Rough figures, taken from calculations and perturbed at random

Within approximate HSE06, C on the O site adjacent to C on the O site in monoclinic ZrO2 (remark: C_O–C_O(+6) may not be converged; a level of C_O–C_O may be missing) is found to have a binding energy Eb (C_O^3+ + C_O^3+ -> (C_O–C_O)^6+, isolated defects minus complex) of 2.23 eV. A N monovacancy adjacent to As on the N site in hexagonal GaN was studied in approximate HSE06, where its binding energy Eb (As_N^0 + V_N^- -> (As_N–V_N)^-, isolated defects minus complex) equals 1.17 eV. Li in an interstitial position adjacent to In on the Hf site in monoclinic HfO2 (No. 14) was studied in approximate HSE06 (remark: some electrons of In_Hf–Li_i(-2) may be the host's own; some electrons of Li_i(-1) may be the host's own), where its binding energy Eb (In_Hf^- + Li_i^- -> (In_Hf–Li_i)^2-, isolated defects minus complex) equals 0.31 eV. Within approximate HSE06, H in an interstitial position adjacent to a Ga monovacancy in InGaZnO4 (No. 10) (ordered arrangement of the alloy atoms) (remark: v_Ga can rearrange into a lower defect) is found to have a binding energy Eb (V_Ga^3- + H_i^+ -> (V_Ga–H_i)^2-, isolated defects minus complex) of 2.3 eV. An O monovacancy adjacent to C on the O site in alpha-Al2O3 (No. 167) was studied in approximate HSE06, where its E(0/+) - E_VBM equals 4.42 eV. Within approximate HSE06, F in an interstitial position adjacent to Sc on the Si site in 4H-SiC is found to have an E(2−/0) - E_VBM of 1.15 eV. Within approximate HSE06, migration of the K interstitial in BN (No. 216) (zinc-blende, q=+1) is found to have a 3D migration energy barrier Em of 1.24 eV. Migration of the Al interstitial in C (No. 227) (diamond-cubic, q=+1) was studied in approximate HSE06, where its 3D migration energy barrier Em equals 0.25 eV. Within approximate HSE06, a C substitutional adjacent to an As substitutional in diamond cubic Si is found to have a binding energy Eb (As_Si^+ + C_Si^0 + e⁻ -> (As_Si–C_Si)^0, isolated defects minus complex) of 0.03 eV. Within approximate HSE06, an O monovacancy adjacent to Si on the In site in bixbyite In2O3 (No. 206) is found to have a binding energy Eb (Si_In^+ + V_O^2+ -> (Si_In–V_O)^3+, isolated defects minus complex) of 0.74 eV. Within approximate HSE06, Li in an interstitial position adjacent to C on the Si site in quartz (SiO2) (No. 154) (remark: C_Si–Li_i can rearrange into a lower defect) is found to have an E(0/+) - E_VBM of 6.06 eV. S on the O site adjacent to Li on the Ga site in β-Ga2O3 (No. 12) was studied in approximate HSE06, where its E(2−/0) - E_VBM equals 2.93 eV. Mo on W's site next to a vacancy of W in 2H-WSe2 (P63/mmc) was studied in approximate HSE06, where its binding energy Eb (Mo_W^0 + V_W^- -> (Mo_W–V_W)^-, isolated defects minus complex) equals -0.02 eV. Within approximate HSE06, Ga on Hf's site next to Mg on Hf's site in HfZrO4 (Pc) (an ordered alloy) (remark: the host may rearrange around Ga_Hf–Mg_Hf(0); the host may rearrange around Ga_Hf–Mg_Hf(-1)) is found to have an E(−/0) - E_VBM of 1.24 eV. Within approximate HSE06, a W monovacancy adjacent to Mo on the W site in 2H-WS2 is found to have a binding energy Eb (p-type limit, EF = Ev, isolated defects minus complex) of -0.2 eV. Within approximate HSE06, Al on the Y site adjacent to Al on the Y site in C-type Y2O3 is found to have a binding energy Eb (Al_Y^- + Al_Y^0 -> (Al_Y–Al_Y)^-, isolated defects minus complex) of 0.77 eV. Zr on the Sc site adjacent to Si on the Sc site in cubic Sc2O3 was studied in approximate HSE06, where its binding energy Eb (Si_Sc^- + Zr_Sc^+ -> (Si_Sc–Zr_Sc)^0, isolated defects minus complex) equals 0.03 eV. Ga on As's site next to interstitial Li in zinc-blende GaAs (F-43m) was studied in approximate HSE06, where its binding energy Eb (Ga_As^- + Li_i^+ -> (Ga_As–Li_i)^0, isolated defects minus complex) equals 0.45 eV. Within approximate HSE06, Li on the Al site adjacent to Ga on the Al site in 2H-AlN is found to have an E_CBM - E(0/+) of 5.15 eV. A vacancy of Be next to interstitial H in wurtzite BeO (P63mc) was studied in approximate HSE06, where its binding energy Eb (V_Be^2- + H_i^- -> (V_Be–H_i)^3-, isolated defects minus complex) equals -0.83 eV. Within approximate r2SCAN, vacancy-mediated Sn diffusion on the In sublattice in InP (No. 216) (zinc-blende, q=-2) is found to have a 3D migration energy barrier Em of 1.59 eV. Within approximate HSE06, F on the O site adjacent to Al on the Si site in zircon-type HfSiO4 is found to have a binding energy Eb (Al_Si^- + F_O^+ -> (Al_Si–F_O)^0, isolated defects minus complex) of 1.2 eV.